Machine-learning estimates, not calculations

cubic Y2O3 (Ia-3), Be on Y's site next to Zr on Y's site / ML-hybrid DFT (HSE06) (remark: shallow levels aren't counted) / (−/2−) charge transition level above the VBM 5.44 eV
m-hafnia, complex of a Br atom occupying an O lattice site and a W atom occupying a Hf lattice site / ML-estimated hybrid DFT (HSE06) / binding energy (positive if bound) for Br_O••• + W_Hf•• ⇌ (Br_O-W_Hf)••••• -1.17 eV
beta-gallium(III) oxide (C2/m, monoclinic), complex of an As atom occupying an O lattice site and a Ga vacancy / estimated hybrid DFT (HSE06) / binding energy (positive if bound) for As_O× + V_Ga′′′ ⇌ (As_O-V_Ga)′′′ 1.26 eV
2H-tungsten diselenide (P63/mmc, hexagonal), complex of a Ta atom occupying a W lattice site and a K interstitial / ML-predicted hybrid DFT (HSE06) / binding energy (positive if bound) for Ta_W′ + K_i• ⇌ (Ta_W-K_i)× 0.4 eV
wurtzite ZnO (P63mc), vacancy of O next to interstitial Zn / ML-hybrid DFT (HSE06) (remark: shallow levels aren't counted) / (4+/2+) charge transition level below the CBM 2.11 eV
2H-molybdenum disulphide, complex of a Ti atom occupying a Mo lattice site and a Na interstitial / estimated hybrid DFT (HSE06) / binding energy (positive if bound) for Ti_Mo′′ + Na_i• ⇌ (Ti_Mo-Na_i)′ 0.88 eV
4H-silicon carbide, complex of a Ga atom occupying a Si lattice site and a vanadium atom occupying a Si lattice site / ML-predicted hybrid DFT (HSE06) (remark: shallow levels aren't counted) / (0/−) charge transition level above the VBM 1.57 eV
zirconium silicate (I41/amd, tetragonal), Ge interstitial migration, zircon-type, 4+ charge state / surrogate DFT (r2SCAN) / migration barrier 1.01 eV
alpha-aluminum oxide (R-3c, rhombohedral), complex of a Li atom occupying an Al lattice site and a Zr atom occupying an Al lattice site / estimated hybrid DFT (HSE06) (remark: shallow levels aren't counted) / (−/2−) charge transition level above the VBM 7.14 eV
hexagonal La2O3 (P-3m1), Cl on O's site next to interstitial Cr / ML-estimated hybrid DFT (HSE06) (remark: shallow levels aren't counted) / (5+/4+) charge transition level above the VBM 1.26 eV
tetragonal STO (I4/mcm, tetragonal), complex of an As atom occupying a Ti lattice site and a Cu interstitial / ML-hybrid DFT (HSE06) / binding energy (positive if bound) for As_Ti′ + Cu_i• ⇌ (As_Ti-Cu_i)× 0.31 eV
m-zirconium dioxide, complex of a Ba atom occupying a Zr lattice site and a P atom occupying a Zr lattice site / ML-predicted hybrid DFT (HSE06) (remark: shallow levels aren't counted) / (+/−) charge transition level above the VBM 1.63 eV
alpha-gallium nitride, complex of an Ag atom occupying a Ga lattice site and a Sc atom occupying a Ga lattice site / surrogate hybrid DFT (HSE06) / binding energy (positive if bound) for Ag_Ga× + Sc_Ga× ⇌ (Ag_Ga-Sc_Ga)× 0.08 eV
w-aluminum nitride, complex of a Sc atom occupying an Al lattice site and a Li interstitial / estimated hybrid DFT (HSE06) / binding energy (positive if bound) for Sc_Al× + Li_i• ⇌ (Sc_Al-Li_i)• 0.18 eV
germania (P3121, trigonal), Fe interstitial migration, α-quartz, neutral charge state / estimated DFT (r2SCAN) / migration barrier 0.39 eV
IGZO (P2/m, monoclinic), complex of a K atom occupying a Ga lattice site and a Sn atom occupying an In lattice site, an ordered alloy / surrogate hybrid DFT (HSE06) (remark: shallow levels aren't counted) / (0/−) charge transition level above the VBM 1.03 eV
HZO (Pc, monoclinic), complex of an Ag atom occupying a Hf lattice site and interstitial O, an ordered alloy / ML-estimated hybrid DFT (HSE06) / binding energy (positive if bound) for Ag_Hf′′ + O_i× ⇌ (Ag_Hf-O_i)′′ 0.74 eV
zirconium nitride (Fm-3m, cubic), N-vacancy-assisted migration of N-site Cl, rock-salt / ML-predicted DFT (r2SCAN) / migration barrier 3.64 eV
carbon (Fd-3m, cubic), Be interstitial migration, diamond-cubic, 2+ charge state / ML-predicted DFT (r2SCAN) / migration barrier 1.12 eV
cubic scandia (Ia-3, cubic), complex of a Mg atom occupying a Sc lattice site and a Sn atom occupying a Sc lattice site / surrogate hybrid DFT (HSE06) (remark: shallow levels aren't counted) / (0/2−) charge transition level above the VBM 4.55 eV
germanium (Fd-3m, cubic), Ge-vacancy-assisted migration of Ge-site F, diamond-cubic, 1+ charge state / ML-estimated DFT (r2SCAN) / migration barrier 1.68 eV
rutile SnO2 (P42/mnm), C on O's site next to Te on O's site / surrogate hybrid DFT (HSE06) / binding energy (positive if bound) for neutral defects 1.58 eV
diamond cubic silicon, complex of a substitutional Pd impurity and a Be interstitial / ML-estimated hybrid DFT (HSE06) (remark: shallow levels aren't counted) / (2+/+) charge transition level above the VBM 0.16 eV
zinc-blende gallium phosphide, complex of a F atom occupying a P lattice site and a Sn atom occupying a Ga lattice site / ML-hybrid DFT (HSE06) (remark: shallow levels aren't counted) / (3+/2+) charge transition level above the VBM 0.18 eV
zinc-blende boron nitride, complex of a Be atom occupying a B lattice site and a Ge atom occupying a B lattice site / estimated hybrid DFT (HSE06) / binding energy (positive if bound) for Be_B′ + Ge_B• ⇌ (Be_B-Ge_B)× 0.72 eV
gallium arsenide (F-43m, cubic), As-vacancy-assisted migration of As-site F, zinc-blende, 3+ charge state / ML-predicted hybrid DFT (HSE06) / migration barrier 2.31 eV
nickel (Fm-3m, cubic), Ni-vacancy-assisted migration of Ni-site Lu, fcc / ML-estimated DFT (r2SCAN) / migration barrier 1.49 eV
alpha-quartz silica, complex of a Sn atom occupying a Si lattice site and a Si vacancy / estimated hybrid DFT (HSE06) / binding energy (positive if bound) for EF = Ev + Eg/2 2.23 eV
zinc-blende aluminum arsenide, complex of a C atom occupying an Al lattice site and a P atom occupying an As lattice site / ML-estimated hybrid DFT (HSE06) / binding energy (positive if bound) for EF = Ev + Eg/2 0.14 eV
zinc-blende ZnSe, complex of a La atom occupying a Zn lattice site and a C interstitial / ML-predicted hybrid DFT (HSE06) (remark: shallow levels aren't counted) / (0/−) charge transition level below the CBM 0.04 eV
bixbyite In2O3 (Ia-3), In on O's site next to interstitial Ni / estimated hybrid DFT (HSE06) / binding energy (positive if bound) for In_O••• + Ni_i•• ⇌ (In_O-Ni_i)••••• -1.29 eV
ZB indium phosphide, complex of a Sn atom occupying an In lattice site and a vanadium interstitial / ML-hybrid DFT (HSE06) / binding energy (positive if bound) for Sn_In• + vanadium_i• ⇌ (Sn_In-vanadium_i)•• -0.21 eV